According to ML-r2SCAN, a-HfO2 with an Y3Co overlayer (remark: a learned potential made the glass; this method failed a lab check) has an effective metal work function of 3.28 eV.
At the ML-r2SCAN level, WIr on amorphous HfO2 (remark: a learned potential made the glass; this method failed a lab check) shows an effective metal work function of 4.24 eV.
At the ML-r2SCAN level, a-Al2O3 with a Mo3Pd overlayer (remark: a learned potential made the glass; this method failed a lab check) shows an effective metal work function of 4.24 eV.
According to ML-r2SCAN, a-ZrO2 with a TlMo overlayer (remark: a learned potential made the glass; this method failed a lab check) has an effective metal work function of 4.02 eV.
According to ML-r2SCAN, a-HfSiO4 with an Y3Mo overlayer (remark: a learned potential made the glass; this method failed a lab check) has an effective metal work function of 3.70 eV.
According to ML-r2SCAN, a-Al2O3 with an Au3Ga overlayer (remark: a learned potential made the glass; this method failed a lab check) has an effective metal work function of 4.42 eV.
At the ML-r2SCAN level, crystalline Pd on amorphous HfO2 (remark: a learned potential made the glass; this method failed a lab check) shows an effective metal work function of 5.17 eV.
At the ML-r2SCAN level, crystalline Zr3ScN4 on amorphous SiO2 (remark: a learned potential made the glass; this method failed a lab check) shows an effective metal work function of 3.13 eV.
At the ML-r2SCAN level, a-Al2O3 with a largely disordered TaY overlayer (remark: a learned potential made the glass; this method failed a lab check) shows an effective metal work function of 3.33 eV.
According to ML-r2SCAN, Pt3Pb on amorphous HfO2 (remark: a learned potential made the glass; this method failed a lab check) has an effective metal work function of 4.66 eV.
According to ML-r2SCAN, MoPt on amorphous HfSiO4 (remark: a learned potential made the glass; this method failed a lab check) has an effective metal work function of 4.67 eV.
According to ML-r2SCAN, a-HfO2 with a HfPd overlayer (remark: a learned potential made the glass; this method failed a lab check) has an effective metal work function of 3.59 eV.
At the ML-r2SCAN level, a-HfO2 with a NbTa overlayer (remark: a learned potential made the glass; this method failed a lab check) shows an effective metal work function of 3.74 eV.
According to ML-r2SCAN, a-HfO2 with a crystalline HfTaC2 overlayer, with 4.5 O/nm² at the interface (remark: a learned potential made the glass; this method failed a lab check) has an effective metal work function of 3.61 eV.
According to ML-r2SCAN, a-HfO2 with an In3Mo overlayer (remark: a learned potential made the glass; this method failed a lab check) has an effective metal work function of 3.98 eV.
At the ML-r2SCAN level, a-ZrO2 with a Pd3La overlayer (remark: a learned potential made the glass; this method failed a lab check) shows an effective metal work function of 4.02 eV.